ML estimates for known or invented materials (not calculations):

Calculations on melt-quenched amorphous Ge39P11Te35Se15 (at.%) with ML-r2SCAN (remark: a learned potential made the glass) yield a DC dielectric constant of 23.8.

With ML-r2SCAN+U, we obtain for Ba and Fe on each other's sites in Ba2Fe2O5 [Pnma, no. 62] (charge: 0) an energy required to interchange two atoms on nearby lattice sites of 3.62 eV.

Calculations on Al_Ti in Ba2TiO4 [Pnma, no. 62] with ML-HSE06 (remark: further charges may be stable) yield a (0/-) acceptor level above the valence band of 1.20 eV.

Calculations on Ga5Sn5Hg3Pt3Pb2 [P4/nmm, no. 129] with ML-r2SCAN yield an estimated band-gap energy of 0.00 eV.

Calculations on the (110) surface plane of ScAlSiO5 [Pbam, no. 55] with ML-r2SCAN yield an ionization potential (IP) of 7.26 eV.

With ML-r2SCAN, we obtain for Th2N2S [P-3m1] (remark: without LO-TO splitting) a top zone-centre optical mode of 496 cm-1.

With ML-r2SCAN+U, we obtain for TlNiF3 [R-3m, no. 166] a bulk modulus of 67 GPa.

Calculations on C13H9BF2I2S [Cc, no. 9] with ML-r2SCAN+rVV10 yield a conduction-band effective mass of 4.4 m_0.

Calculations on the (14-50) surface plane of ScTi6Mg7 [R-3, no. 148] with ML-r2SCAN yield a specific surface energy of 1.24 J m⁻².

Calculations on a dilute Zn solute in W with ML-r2SCAN yield a solution energy E_sol (elemental solute reference) of 1.23 eV.

With ML-r2SCAN, we obtain for amorphous N73Sn18Si9 oxide (remark: a learned potential made the glass) a DC dielectric constant of 7.48.

Calculations on the (010) surface plane of Ni5IrZn6 [Cmmm, no. 65] with ML-r2SCAN yield an E_vac − E_F of 4.60 eV.

Calculations on Al2O3 with a crystalline NbTaC2 overlayer, with 7 O/nm² at the interface with ML-r2SCAN (remark: a learned potential made the glass; this method failed a lab check) yield an effective gate work function φ_m,eff of 4.53 eV.

With ML-HSE06, we obtain for Cr on Se's site in Zn2Be2Se3S [Pmn21] (remark: further charges may be stable) a (+/0) donor level above the valence band of 0.80 eV.

With ML-r2SCAN+U, we obtain for MnFeAl2O6 [C2/c] (remark: without LO-TO splitting) a top zone-centre optical mode of 835 cm-1.

With ML-r2SCAN+rVV10, we obtain for ReBr3 [R-3m, no. 166] (calculated at 300 K) an isotopically pure lattice thermal conductivity of 0.68 W/mK.

Calculations on Sr(111) on MgSiN2(100) (β-NaFeO2 structure) with ML-r2SCAN+rVV10 (remark: this method failed a lab check) yield an ideal work of separation of 1.74 J m⁻².

With ML-r2SCAN+rVV10, we obtain for melt-quenched amorphous Hf0.82Lu0.18O1.56N0.23 (remark: a learned potential made the glass) a volumetric mass density of 9.63 g/cm³.

With ML-r2SCAN, we obtain for the (130) surface plane of Y3Pd2Ge3 [Cmcm, no. 63] an E_vac − E_F of 3.67 eV.

With ML-r2SCAN+rVV10, we obtain for NaPbScCl6 [P312, no. 149] a hole effective mass m_p* of 1.53 m_0.

With ML-r2SCAN+rVV10, we obtain for (C6H4O2)(C6I2Cl4) [P-1] an estimated band-gap energy of 2.44 eV.

Calculations on CuCrF6 [R-3, no. 148] with ML-r2SCAN+U and HSE06 yield a static k value of 8.4.

With ML-r2SCAN, we obtain for Pb6PdO8 [P63mc, no. 186] a modulus of elasticity in shear of 15.6 GPa.

Calculations on Ga2NbV3(PO4)6 [P1, no. 1] with ML-r2SCAN+U yield a modulus of elasticity in shear of 47.0 GPa.

Calculations on Ca3Th2ZrN6 [C2/m, no. 12] with ML-r2SCAN yield an estimated band-gap energy of 1.17 eV.

Calculations on Ba4Al3Ge [Pmm2, no. 25] with ML-r2SCAN yield a free-carrier plasma frequency of 1.74 eV.

Calculations on the (210) surface plane of NaNiPO4 [Pnma, no. 62] with ML-r2SCAN+U yield a specific surface energy of 0.86 J m⁻².

With ML-r2SCAN+rVV10, we obtain for V(110) on VB(101) (CrB structure) (remark: this method failed a lab check) an ideal work of separation of 5.43 J m⁻².

With ML-r2SCAN, from the Fermi surface, we obtain for Rh2NbSi [P4/mmm, no. 123] a mean plasma frequency of 5.49 eV.

With ML-r2SCAN, we obtain for the (010) surface plane of Ca2Ir3Ta9 [Cmcm, no. 63] an E_vac − E_F of 2.69 eV.

With ML-r2SCAN+U, we obtain for Cu2Mn3(AsO4)3 [C2/c] a modulus of elasticity in shear of 41.1 GPa.

Calculations on TiNb3Mo5C5 [Amm2, no. 38] with ML-r2SCAN yield a modulus of elasticity in shear of 158 GPa.